compound & symmetry & theory & worst-axis resistivity scaling figure of merit ρ_0 × λ [×10⁻¹⁶ Ω m²] \\
\hline
Bi1 Ru2 Zr2 & P4/mbm & ML-r2SCAN & 18.7 \\
Fe5 Mn2 Nb21 Ni7 & P-6m2 & ML-r2SCAN & 31.8 \\
Co1 Mn1 Ti2 & P4/mmm & ML-r2SCAN & 19.5 \\
Eu3 O4 S2 Yb1 & P-6m2 & ML-r2SCAN & 214 \\
V4 Zn1 & Fmmm & ML-r2SCAN & 15.5 \\
NiPr2Te4 & C2/m & ML-r2SCAN & 163 \\
Al1 Pd4 Sn1 Sr2 Zn7 & I-4m2 & ML-r2SCAN & 29.8 \\
Al1 Ga3 Ir2 La4 Mg4 Ni6 & R3m & ML-r2SCAN & 28.7 \\
SrAgAuNi2 & Imm2 & ML-r2SCAN & 22.3 \\
Ca1 Cu4 Ni4 Rh4 & Pmm2 & ML-r2SCAN & 20.7 \\
Fe1 Se6 Sn2 & C2/m & ML-r²SCAN+rVV10 & 209 \\
Ni1 Pt1 V1 & Pmmm & ML-r2SCAN & 23.6 \\
H3 Ta5 & P1 & ML-r2SCAN & 17.0 \\
Ag2 S1 Te1 Y6 & P21/m & ML-r2SCAN & 67 \\
Co4 Ge1 P3 & P21/m & ML-r2SCAN & 34.7 \\
P1 S1 V3 & P4mm & ML-r2SCAN & 47.1 \\
Ga2Pt2Cu & C2/m & ML-r2SCAN & 15.5 \\
In2 Pb1 Se2 Sn1 & Pmc21 & ML-r²SCAN+rVV10 & 122 \\
Ir1 Pd1 Pt2 Zn2 & P4mm & ML-r2SCAN & 20.7 \\
Bi7 La1 Sc14 Se8 Y2 & Cmcm & ML-r²SCAN+rVV10 & 44.6 \\
Al1 Ge4 & I4/m & ML-r2SCAN & 21.1 \\
Au4 Ca1 Cu1 Ga2 & R-3m & ML-r2SCAN & 31.6 \\
Au5 Sb1 Sr2 & I4mm & ML-r2SCAN & 47.5 \\
In3 Sc1 Zr5 & P63/mcm & ML-r2SCAN & 34.2 \\
Mg3 Ru4 Th1 & R-3m & ML-r2SCAN & 19.4 \\
Ca1 Cu3 Rh1 & Cmcm & ML-r2SCAN & 20.0 \\
Au6 Pd15 Po2 Sn4 Sr1 & C2/m & ML-r2SCAN & 44.1 \\
Au3 La3 Ni1 Sn2 & P-62m & ML-r2SCAN & 41.3 \\
In8 Ti1 W3 & P3m1 & ML-r2SCAN & 44.6 \\
Au1 Sn1 Yb1 & Cmmm & ML-r2SCAN & 24.2 \\
Co6 Ga6 Hf1 & Immm & ML-r2SCAN & 36.9 \\
B4 Ca1 Rh4 & R3m & ML-r2SCAN & 20.9 \\